Machine-learning estimates, not calculations

P42/mnm IrO2(110) on Fm-3m ThGe(100); surrogate r2SCAN+rVV10; interfacial work of separation 3.5 J/m²
Pnnm PtGe2(010) on Pm-3m KMgH3(100); surrogate r2SCAN+rVV10 (remark: this method failed a lab check: work of separation); interfacial work of separation 0.9 J/m²
Pnnm FeSe2(010) on I4/mmm Sr4P2O(001); surrogate r2SCAN+rVV10; interfacial work of separation 0.9 J/m²
film of cubic TbMg(100) on tetragonal Ir$_{3}$Si(001); surrogate r2SCAN+rVV10; interfacial work of separation 4.7 J/m²
film of cubic Au(100) on tetragonal CaMoO$_{4}$(001); surrogate r2SCAN+rVV10 (remark: this method failed a lab check: work of separation); interfacial work of separation 0.5 J/m²
P42/mnm MoO2(001) on Pm-3m RbCaF3(100); surrogate r2SCAN+rVV10 (remark: this method failed a lab check: work of separation); interfacial work of separation 1.1 J/m²
film of tetragonal Ta$_{2}$Ni(110) on rhombohedral Zr$_{3}$O(0001); surrogate r2SCAN+rVV10; interfacial work of separation 4.6 J/m²
film of orthorhombic V$_{2}$C(010) on cubic Pt(110); surrogate r2SCAN+rVV10; interfacial work of separation 5.5 J/m²
film of rhombohedral NiS(11$\bar{2}$0) on orthorhombic Zr$_{3}$AlN(001); surrogate r2SCAN+rVV10; interfacial work of separation 3.4 J/m²
film of cubic ZrIr$_{3}$(100) on hexagonal WC(10$\bar{1}$0); surrogate r2SCAN+rVV10; interfacial work of separation 6.3 J/m²
film of hexagonal Os(0001) on rhombohedral Al$_{2}$O$_{3}$(0001); surrogate r2SCAN+rVV10 (remark: this method failed a lab check: work of separation); interfacial work of separation 2.1 J/m²
film of cubic PdAs$_{2}$(100) on cubic Xe(110); surrogate r2SCAN+rVV10 (remark: this method failed a lab check: work of separation); interfacial work of separation 0.2 J/m²